Machine-learning estimates, not calculations

{"formula": "SrMg2As2(0001)/GaP(111)B", "xc": "estimated r2SCAN+rVV10", "ideal work of separation [J/m2]": 1.2}
{"formula": "fcc Co(111)/Pt2Si3(0001)", "xc": "estimated r2SCAN+rVV10", "ideal work of separation [J/m2]": 3.6}
{"formula": "F-43m CuBr(110) on Fd-3m ZnGa2O4(100)", "xc": "estimated r2SCAN+rVV10", "ideal work of separation [J/m2]": 1.1}
{"formula": "B13C2(01-12)/Ir(100)", "xc": "estimated r2SCAN+rVV10", "ideal work of separation [J/m2]": 5.6}
{"formula": "P63/mcm Hf5Ge3(10-11) on P4/mcc NbTe4(100)", "xc": "estimated r2SCAN+rVV10", "ideal work of separation [J/m2]": 2}
{"formula": "Ti2O(10-10)/HfC(100)", "xc": "estimated r2SCAN+rVV10", "ideal work of separation [J/m2]": 3.4}
{"formula": "Ti5Se4(110)/TiS3(001)", "xc": "estimated r2SCAN+rVV10", "remark": "this method failed a lab check: work of separation", "ideal work of separation [J/m2]": 1}
{"formula": "β-W(100)/Ta2C(0001)", "xc": "estimated r2SCAN+rVV10", "ideal work of separation [J/m2]": 5.9}
{"formula": "Ti6Ge5(011)/BeTe(110)", "xc": "estimated r2SCAN+rVV10", "remark": "this method failed a lab check: work of separation", "ideal work of separation [J/m2]": 1.3}
{"formula": "Nb3Te4(10-10)/Sr2GeSe4(100)", "xc": "estimated r2SCAN+rVV10", "remark": "this method failed a lab check: work of separation", "ideal work of separation [J/m2]": 0.8}
{"formula": "LaCuOS(101)/BaCu2S2(001)", "xc": "estimated r2SCAN+rVV10", "ideal work of separation [J/m2]": 1.5}
{"formula": "Pnma PdSi(111) on Pnma TiSi(001)", "xc": "estimated r2SCAN+rVV10", "ideal work of separation [J/m2]": 2.8}
{"formula": "Nb3S4(10-10)/LaZn(110)", "xc": "estimated r2SCAN+rVV10", "ideal work of separation [J/m2]": 1.9}
{"formula": "P21/m MoTe2(001) on P63/mmc Tb(0001)", "xc": "estimated r2SCAN+rVV10", "ideal work of separation [J/m2]": 1.9}
{"formula": "Pd(001)/TaSi2(10−11) interface", "xc": "estimated r2SCAN+rVV10", "remark": "this method has passed no lab check, and failed one on pairs that react", "ideal work of separation [J/m2]": 4.4}
{"formula": "LaMg3(100)/Cu2WS4(001)", "xc": "estimated r2SCAN+rVV10", "remark": "this method failed a lab check: work of separation", "ideal work of separation [J/m2]": 1.3}
{"formula": "Pm-3m Ni3Si(111) on Fm-3m Ni(111)", "xc": "estimated r2SCAN+rVV10", "ideal work of separation [J/m2]": 4.9}
{"formula": "FeB(210)/Pt(110)", "xc": "estimated r2SCAN+rVV10", "ideal work of separation [J/m2]": 4.3}
{"formula": "C2/m HgCdO2(11-1) on P42/mnm MgH2(100)", "xc": "estimated r2SCAN+rVV10", "ideal work of separation [J/m2]": 0.9}
{"formula": "Co2AlSi2(11-20)/fcc Co(100)", "xc": "estimated r2SCAN+rVV10", "ideal work of separation [J/m2]": 3.9}
{"formula": "V(110) on NbN(001) (rock salt structure)", "xc": "estimated r2SCAN+rVV10", "remark": "this method has passed no lab check, and failed one on pairs that react", "ideal work of separation [J/m2]": 3.7}
{"formula": "PtSi(101)/Mg(10-10)", "xc": "estimated r2SCAN+rVV10", "ideal work of separation [J/m2]": 2.4}
{"formula": "Cmc21 Ag5SbS4(110) on R-3m Bi2Se3(0001)", "xc": "estimated r2SCAN+rVV10", "ideal work of separation [J/m2]": 0.3}
{"formula": "Re(10-10)/RbLuSe2(11-20)", "xc": "estimated r2SCAN+rVV10", "remark": "this method failed a lab check: work of separation", "ideal work of separation [J/m2]": 1.4}